These calculated values have been blurred a little, so none is exact

Calculations on substitutional C on the N site immediately neighbouring one B atom in place of a host Si atom in β-Si3N4 with approximate HSE06 yield a stabilization energy of the pair in B_Si(0) + C_N(+1) + h⁺ → B_Si–C_N(+2) of 1.21 eV.

With approximate HSE06, we obtain for O on C's site next to P on C's site in 4H-SiC an energy lowering upon pairing, O_C(0) + P_C(+1) → O_C–P_C(+1) of 0.91 eV.

Calculations on a single Ca atom replacing Zr paired with substitutional Ca on the Zr site at nearest-neighbour distance in monoclinic ZrO2 with approximate HSE06 (remark: the host may rearrange around Ca_Zr–Ca_Zr(-1); the host may rearrange around Ca_Zr(0)) yield a charge-conserving binding energy for Ca_Zr(-1) + Ca_Zr(0) → Ca_Zr–Ca_Zr(-1) of 1.04 eV.

Calculations on the Sr_Hf-Y_Hf pair in o-HfO2 (space group Pca21) with approximate HSE06 (remark: the host may rearrange around Sr_Hf(+1)) yield an association energy for Sr_Hf(+1) + Y_Hf(-1) → Sr_Hf–Y_Hf(0) of 0.47 eV.

With approximate HSE06, we obtain for the Al_Si-In_Si complex in diamond cubic Si (space group Fd-3m) a binding energy for E_F pinned at the conduction band's bottom of -0.77 eV.

With approximate HSE06, we obtain for Mg on Ga's site next to S on N's site in wurtzite GaN a binding energy in the neutral charge state of 3.47 eV.

With approximate HSE06, we obtain for substitutional P on the Ge sublattice next to a H interstitial in germanium a binding energy for all-neutral constituents of 1.2 eV.

Calculations on one H atom in an interstitial position and interstitial H side by side in bixbyite Y2O3 with approximate HSE06 yield a reaction energy gain for H_i(-1) + H_i(+1) → H_i–H_i(0) of 0.42 eV.

Calculations on a vacant O site in the first coordination shell of Si on the Ga sublattice in beta-Ga2O3 (space group C2/m) with approximate HSE06 yield a charge-neutral pair binding energy of -1.44 eV.

With approximate HSE06, we obtain for Si occupying one Hf site with an extra H atom between lattice sites as its nearest neighbour in hafnon, HfSiO4 a complex binding energy, Si_Hf(+1) + H_i(+1) → Si_Hf–H_i(+2) of 0.79 eV.

With approximate HSE06, we obtain for C on As's site next to In on Ga's site in zinc-blende GaAs a binding energy for all-neutral constituents of 0.61 eV.

Calculations on a complex of As at a Si site and a F atom at an interstitial site in low quartz (SiO2) with approximate HSE06 (remark: F_i can rearrange into a lower defect) yield an energy gain upon As_Si(+1) + F_i(-1) → As_Si–F_i(0) of 1.85 eV.

With approximate HSE06, we obtain for the N_O-V_La pair in rhombohedral LaAlO3 (space group R-3c) a binding energy for N_O(+3) + v_La(-1) → N_O–v_La(+2) of 4.39 eV.

With approximate HSE06, we obtain for the B_Si-P_Ge pair in SiGe, ordered as zinc blende (the real alloy is random) (remark: B_Si–P_Ge(0) can rearrange into a lower defect; B_Si(-1) can rearrange into a lower defect) a binding energy (positive if they attract) (B_Si(-1) + P_Ge(+1) → B_Si–P_Ge(0)) of 0.23 eV.

Calculations on a nearest-neighbor pair of substitutional tantalum on the hafnium sublattice and a Sr_Hf substitution in Hf0.5Zr0.5O2 in hafnia's polar orthorhombic form, with Hf and Zr in alternate (001) planes with approximate HSE06 (remark: Sr_Hf–Ta_Hf(-6) can rearrange into a lower defect; some electrons of Sr_Hf–Ta_Hf(-6) may be the host's own; Sr_Hf–Ta_Hf(-6) may not be converged; some electrons of Ta_Hf(-4) may be the host's own) yield a binding energy (attraction positive) for Sr_Hf(-2) + Ta_Hf(-4) → Sr_Hf–Ta_Hf(-6) of -0.44 eV.

Calculations on Hf at an Al site next to substitutional Hf on the Al sublattice in wurtzite AlN with approximate HSE06 yield a complex binding energy for total charge +2 of 0.09 eV.

Calculations on an O atom occupying a N site next to O replacing a N atom in bulk hexagonal BN with approximate HSE06 yield a fixed-charge binding energy for O_N(0) + O_N(+1) → O_N–O_N(+1) of 0.71 eV.

Calculations on a V_Mg vacancy beside Ga on the Mg site in rock-salt MgO with approximate HSE06 yield a fixed-charge binding energy for Ga_Mg(+1) + v_Mg(+1) → Ga_Mg–v_Mg(+2) of 0.1 eV.

With approximate HSE06, we obtain for a H interstitial next to an extra, interstitial H atom in CuAu-I ordered InGaAs2 (space group P-4m2) (an ordered alloy) a neutral binding energy of 1.27 eV.

With approximate HSE06, we obtain for Cl on Se's site next to Re on W's site in 2H-WSe2 (space group P63/mmc) (remark: the donor level of Re_W is probably too deep) an energy lowering upon pairing, Cl_Se(+1) + Re_W(0) → Cl_Se–Re_W(+1) of 0.49 eV.

Calculations on the O vacancy beside Cl on the O site in α-Al2O3 with approximate HSE06 (remark: the host may rearrange around Cl_O–v_O(-1); the host may rearrange around Cl_O(-1)) yield a fixed-charge binding energy for Cl_O(-1) + v_O(0) → Cl_O–v_O(-1) of 2.22 eV.

Calculations on the Li_Be-Li_Be pair in wurtzite BeO with approximate HSE06 yield a binding energy (positive if they attract) (Fermi level at the conduction band's bottom) of -0.7 eV.